Estimates, from a fitted model

Columns: ML-estimated band gap [eV]; ML-estimated melting point T_m [K]; ML-estimated Debye temperature [K]
In₀.₈₄Ni₀.₁₆O₄Ta: 4.3, 1900, 442
Fe₃ZnHo₃S₁₀: 0.9, 1500, 297
Hg₃PS₄I: 2.5, 800, 150
Eu2ZnSi2S6O: 2.6, 1400, 290
La₄Ti₀.₀₄Zr₂.₉₆O₁₂: 4.9, 2500, 475
BaHo4O7: 5.2, 2600, 393
Pb0.5Cu0.5S: 1.0, 910, 197
Pt₀.₉₅Ir₀.₀₅O₂: 1.3, 1500, 382
Ag₂HgSnS₄: 1.4, 1100, 183
PtZnO₂: 1.4, 1700, 353
LiI₀.₉Cl₀.₁: 6.0, 740, 206
NdMg₀.₂Zn₀.₈AsO: 1.8, 1800, 321
EuErAgSe3: 1.8, 1500, 203
Mg0.26Ga1.74O3: 5.1, 1900, 557
Ba₄InAs₂.₇₅Br₃.₂₅: 1.6, 1300, 178
MoCr₂Ba₃O₉: 1.4, 2000, 460
CaTa₀.₉₆Nb₀.₀₄NO₂ (Pnma, No. 62): 2.4, 2100, 503
MnHC5O4: 3.3, 800, 326
Cu₂ZnGe₀.₆Si₀.₄Se₄: 1.6, 1200, 268
Ag₂Se₀.₆S₀.₄: 0.48, 1100, 154
Cs₀.₇Rb₀.₃Na₂Sb: 0.9, 880, 171
Zn0.74Fe0.26Se: 2.1, 1500, 257
Na2Cd3(SnS4)2: 2.5, 1000, 205
LaCO₂: 3.9, 1700, 332
ZnGeO2 (Pna21): 3.2, 1100, 337
Zr₁.₃Hf₀.₇V₂O₉: 3.0, 1900, 399
Na₆ZnSe₃.₉Te₀.₁: 2.9, 1200, 247
Cs2Na0.92K0.08DyCl6: 6.9, 1100, 188
Te₃Au₂S₃F₁₂ (P2₁/c, No. 14): 2.8, 470, 152
Tl₂CeNaH₃Cl₉: 3.5, 570, 162
KEr₀.₆Ho₀.₄O₂: 5.8, 2200, 394